# Neural-network predictions for real and hypothetical materials (not first-principles results)

Calculations on Cmcm Gd3NbO7(100) on Fm-3m HfO2(110) with ML-r2SCAN+rVV10 with HSE06 band edges (remark: 4f levels left out) yield a valence offset (film less substrate) of -0.19 eV.

With ML-r2SCAN+rVV10 with HSE06 band edges, we obtain for trigonal germanium dioxide (10-10) on SrZn2P2(10-11), fit 2 a valence offset (film less substrate) of -3.63 eV.

Calculations on thorium(IV) nitride (0001) on LaCuO2(01-12) with ML-r2SCAN+rVV10 with HSE06 band edges yield a valence offset (film less substrate) of 1.18 eV.

Calculations on potassium hexachlorostannate (100) on cubic germanium telluride (110) with ML-r2SCAN+rVV10 with HSE06 band edges yield a valence offset (film less substrate) of -2.89 eV.

Calculations on thallium bismuth sulfide (0001) on copper vanadium selenide (100) with ML-r2SCAN+rVV10 with HSE06 band edges yield a valence offset (film less substrate) of 0.56 eV.

With ML-r2SCAN+rVV10 with HSE06 band edges, we obtain for aluminum arsenide (110) on RbErO2(10-14), fit 2 (remark: 4f levels left out) a valence offset (film less substrate) of 1.59 eV.

Calculations on sodium bromide (100) on KDyS2(0001), fit 2 with ML-r2SCAN+rVV10 with HSE06 band edges (remark: 4f levels left out) yield a valence offset (film less substrate) of -3.80 eV.

With ML-r2SCAN+rVV10 with HSE06 band edges, we obtain for thallium bismuth telluride (10-14) on indium niobate (110), fit 2 a valence offset (film less substrate) of 3.16 eV.